# A fitted model's guesses for materials that may not exist

At the ML-r2SCAN+rVV10 with HSE06 band edges level, zinc selenide (110) [F-43m] on top of molybdenum disulfide (0001) [R3m] shows a valence offset (film less substrate) of -0.50 eV.
At the ML-r2SCAN with HSE06's shift level, non-crystalline tin bismuth aluminum oxide (Bi/(Sn+Bi+Al) = 0.25, Al/(Sn+Bi+Al) = 0.11) (remark: a learned potential made the glass; this method failed a lab check) shows a predicted Tauc gap of 2.98 eV.
According to ML-r2SCAN+rVV10 with HSE06 band edges, Ni(111) on MgAl2O4(001) (spinel structure) has an electron barrier of 3.33 eV.
At the ML-r2SCAN+rVV10 with HSE06 band edges level, I-42m Cu2CdGeTe4(110) on I4/mmm Ba2HfS4(001) shows a valence offset (film less substrate) of 1.08 eV.
According to ML-r2SCAN with HSE06's shift, non-crystalline silicon aluminum phosphorus oxide (Al/(Si+Al+P) = 0.39, P/(Si+Al+P) = 0.02) (remark: a learned potential made the glass; this method failed a lab check) has a predicted Tauc gap of 6.51 eV.
According to ML-r2SCAN meta-GGA, Ba8ZrSO14 (C2/c) has a static permittivity of 23.0.
According to ML-r2SCAN+rVV10, B7H8N2 (I-4) has a mean electron mass of 3.0 m_e.
At the ML-RPBE level, the (010) Fe10Co3Ni2Pt2 surface (Cmcm) shows an adsorption energy of O by RPBE of 0.01 eV.